Machine-learning estimates

| Formula | Theory | Interface energy [J/m²] |
|---|---|---|
| ScRh on InP(001) | ML-DFT-r2SCAN | 0.15 |
| Si(111)/ErPt2 interface, with segregated La | ML-DFT-r2SCAN | -0.47 |
| ZnO(10-10)/Pt2Sn3 interface | ML-DFT-r2SCAN | 1.05 |
| MoNi3 on 6H-SiC(000-1) | ML-DFT-r2SCAN | 1.40 |
| Si(001)/Yb3Ge5 interface | ML-DFT-r2SCAN | 0.76 |
| β-Ga2O3(-201)/Sc3RuC4 interface | ML-DFT-r2SCAN | -3.66 |
| MgIn on BeTe(110) | ML-DFT-r2SCAN | -0.11 |
| NiSi2 on CdZnTe2(110) | ML-DFT-r2SCAN | 1.02 |